Neural-network predictions for known or invented materials (not first-principles results):

CuAu(101) on a Ti-terminated Ti₂AlC(0001) substrate
functional: ML-r2SCAN+rVV10
remark: this method failed a lab check
separation work: 4.24 J/m²

NaNiPO₄ in Pnma, No. 62
functional: ML-r2SCAN+U
remark: without LO-TO splitting
ω_max(Γ): 1138 cm-1

CaSi/AlGaN₂(0001̄) contact
functional: ML-r2SCAN with HSE06 band edges
remark: this method failed a lab check
Schottky barrier Φ_n: 2.14 eV

Hf4Ta2ZnC5 in P63/mmc
functional: ML-DFT (r2SCAN)
bulk modulus: 220 GPa

PbPa2O6 in P-31m, (2-1-11) surface
functional: ML-DFT (r2SCAN)
ionization potential (IP): 6.15 eV

Al2GeO5 in C2/c, (131) surface
functional: ML-DFT (r2SCAN)
surface energy σ: 1.61 J/m²

CuIr₃C₆O₂ in C2, No. 5
functional: ML-DFT (r2SCAN)
remark: without LO-TO splitting
ω_max(Γ): 1693 cm-1

kesterite Ag₂ZnSnTe₄, substitutional Al on the Sn site
functional: ML-r2SCAN+rVV10 with HSE06 band edges
remark: further charges may be stable
(0/-) level relative to the valence band maximum: 0.03 eV